# Surrogate-model predictions for known or invented materials

[ML-r²SCAN with HSE06's shift] Al-Y-Zr-Si-O glass (cation ratio Al:Y:Zr:Si = 63:26:9:2) (remark: a learned potential made the glass; this method failed a lab check): predicted Tauc optical gap = 5.7 eV
[ML-r²SCAN with HSE06's shift] Te-In-Se-Ge glass (28 at.% In, 19 at.% Se and 15 at.% Ge, balance Te) (remark: a learned potential made the glass; this method failed a lab check): predicted Tauc optical gap = 0.7 eV
[ML-r²SCAN with HSE06's shift] As-Te-Si glass (42 at.% Te and 16 at.% Si, balance As) (remark: a learned potential made the glass; this method failed a lab check): predicted Tauc optical gap = 0.9 eV
[ML-r²SCAN with HSE06's shift] Hf25Sr19.7O26.6N28.8 glass (remark: a learned potential made the glass; this method failed a lab check): predicted Tauc optical gap = 3.1 eV
[ML-r²SCAN with HSE06's shift] B-Ge-O glass (cation ratio B:Ge = 55:45) (remark: a learned potential made the glass; this method failed a lab check): predicted Tauc optical gap = 5.9 eV
[ML-r²SCAN with HSE06's shift] Ge-S-Si glass (36 at.% S and 26 at.% Si, balance Ge) (remark: a learned potential made the glass; this method failed a lab check): predicted Tauc optical gap = 1.0 eV
[ML-r²SCAN with HSE06's shift] amorphous Sn57Ta43 oxide (remark: a learned potential made the glass; this method failed a lab check): predicted Tauc optical gap = 3.8 eV
[ML-r²SCAN with HSE06's shift] amorphous Ag9Ge8Te68Se15 (remark: a learned potential made the glass; this method failed a lab check): predicted Tauc optical gap = 0.4 eV
[ML-r²SCAN with HSE06's shift] Ti-Sr-O glass (cation ratio Ti:Sr = 75:25) (remark: a learned potential made the glass; this method failed a lab check): predicted Tauc optical gap = 4.3 eV
[ML-r²SCAN with HSE06's shift] amorphous Ta74Hf9Zr9Ti8 oxide (remark: a learned potential made the glass; this method failed a lab check): predicted Tauc optical gap = 4.6 eV
[ML-r²SCAN with HSE06's shift] Hf26.7Sc7Si2.9O50.7N12.7 glass (remark: a learned potential made the glass; this method failed a lab check): predicted Tauc optical gap = 4.0 eV
[ML-r²SCAN with HSE06's shift] Hf-La-Al-O glass (cation ratio Hf:La:Al = 52:25:23) (remark: a learned potential made the glass; this method failed a lab check): predicted Tauc optical gap = 5.6 eV